# Neural-network predictions for materials that may not exist (not calculations)

Mo4GeC2Sb (space group P-6m2) | ML-r2SCAN | K_0 209 GPa
LaIrAsN (space group P4/nmm) | ML-r2SCAN | K_0 153 GPa
Ag9ZnIn2 (space group P4/mmm) | ML-r2SCAN | K_0 96 GPa
Si2P2Cl7 (space group P21) | ML-r2SCAN | K_0 8.0 GPa
La4AlGa4Pt (space group I4mm) | ML-r2SCAN | K_0 65 GPa
Nd8Cr7TeO32 (space group I222) | ML-r2SCAN+U | K_0 113 GPa
Co3Si4Al8 (space group Fm-3m) | ML-r2SCAN | K_0 140 GPa
Hf5CePbB8 (space group P3m1) | ML-r2SCAN | K_0 168 GPa
Li2Sb2CoIrSi2 (space group I-42d) | ML-r2SCAN | K_0 110 GPa
Rb2K3TcO6 (space group C2/m) | ML-r2SCAN | K_0 50.3 GPa
BaTiF6 (space group C2/m) | ML-r2SCAN+U | K_0 53 GPa
AgRuSe4 (space group Ima2) | ML-PBEsol | K_0 84 GPa
IrNi8 (space group Fddd) | ML-r2SCAN+rVV10 | K_0 236 GPa
Ti3Nb3InW (space group P-4) | ML-r2SCAN | K_0 151 GPa
Nb3Ru2Ag (space group P4/mmm) | ML-r2SCAN | K_0 198 GPa
La2RuRh3P4 (space group P-4m2) | ML-r2SCAN | K_0 162 GPa